Estimated by a model fitted to DFT

1. cubic Al (Fm3̄m), vacancy-mediated Be diffusion on the Al sublattice, fcc: estimated DFT (r2SCAN) migration barrier 0.93 eV
2. cubic nickel silicide (NiSi₂) (Fm3̄m), vacancy-mediated Ti diffusion on the Si sublattice, fluorite-type: ML-predicted DFT (r2SCAN) migration barrier 1.81 eV
3. cubic yttrium oxide (Y₂O₃) (Ia3̄), vacancy-mediated P diffusion on the O sublattice, bixbyite, triply positive: ML-DFT (r2SCAN) migration barrier 1.68 eV
4. TiSi2 (Fddd), Mo migration by the vacancy mechanism, C54, on Si's site, paired with a vacancy of Si: estimated DFT (r2SCAN) migration barrier 1.7 eV
5. cubic gallium phosphide (GaP) (F4̄3m), Cuᵢ diffusion, zinc-blende, doubly positive: ML-DFT (r2SCAN) migration barrier 0.58 eV
6. hexagonal SiC (P6₃mc), Asᵢ diffusion, 4H, singly negative: ML-predicted hybrid DFT (HSE06) migration barrier 1.95 eV
7. hexagonal aluminum nitride (AlN) (P6₃mc), Asᵢ diffusion, wurtzite, singly positive: estimated DFT (r2SCAN) migration barrier 1.21 eV
8. rhombohedral lithium tantalum oxide (LiTaO₃) (R3c), Srᵢ diffusion, rhombohedral, doubly positive: ML-estimated DFT (r2SCAN) migration barrier 1.71 eV
9. cubic zinc selenide (ZnSe) (F4̄3m), vacancy-mediated P diffusion on the Se sublattice, zinc-blende, singly positive: surrogate DFT (r2SCAN) migration barrier 1.64 eV
10. cubic C (Fd3̄m), Cuᵢ diffusion, diamond-cubic, singly negative: surrogate DFT (r2SCAN) migration barrier 1.9 eV
11. cubic cadmium telluride (CdTe) (F4̄3m), Inᵢ diffusion, zinc-blende, triply positive: ML-DFT (r2SCAN) migration barrier 1.01 eV
12. monoclinic indium gallium zinc oxide (InGaZnO₄) (P2/m), Hᵢ diffusion, ordered crystalline, singly negative: ML-predicted DFT (r2SCAN) migration barrier 1.01 eV
13. trigonal SiO₂ (P3₂21), Nᵢ diffusion, α-quartz, triply positive: ML-estimated hybrid DFT (HSE06) migration barrier 1.22 eV
14. tetragonal zirconium oxide (ZrO₂) (P4₂/nmc), vacancy-mediated Te diffusion on the O sublattice, tetragonal, doubly negative: ML-predicted DFT (r2SCAN) migration barrier 3.44 eV
15. LaAlO3 (R-3c), Au migration by the interstitial mechanism, rhombohedral, charge +3: ML-estimated hybrid DFT (HSE06) migration barrier 2.26 eV
16. cubic indium phosphide (InP) (F4̄3m), Crᵢ diffusion, zinc-blende, triply positive: ML-DFT (r2SCAN) migration barrier 1.45 eV
17. monoclinic gallium oxide (Ga₂O₃) (C2/m), Taᵢ diffusion, β-phase, doubly positive: estimated DFT (r2SCAN) migration barrier 1.17 eV
18. tetragonal titanium oxide (TiO₂) (I4₁/amd), Mnᵢ diffusion, anatase, net charge +4: surrogate hybrid DFT (HSE06) migration barrier 1.3 eV
19. BAs (F-43m), Ge migration by the vacancy mechanism, zinc-blende, on B's site, paired with a vacancy of B, charge 0: ML-hybrid DFT (HSE06) migration barrier 4.07 eV
20. tetragonal ZrSiO₄ (I4₁/amd), Znᵢ diffusion, zircon-type, doubly positive: ML-predicted hybrid DFT (HSE06) migration barrier 0.1 eV
21. La2O3 (P-3m1), C migration by the interstitial mechanism, hexagonal, charge 0: surrogate hybrid DFT (HSE06) migration barrier 1.78 eV
22. cubic aluminum arsenide (AlAs) (F4̄3m), Niᵢ diffusion, zinc-blende, singly positive: estimated DFT (r2SCAN) migration barrier 0.38 eV
23. tetragonal tin oxide (SnO₂) (P4₂/mnm), Geᵢ diffusion, rutile, doubly positive: estimated DFT (r2SCAN) migration barrier 0.97 eV
24. Ge (Fd-3m), Co migration by the interstitial mechanism, diamond-cubic, charge 0: surrogate DFT (r2SCAN) migration barrier 0.15 eV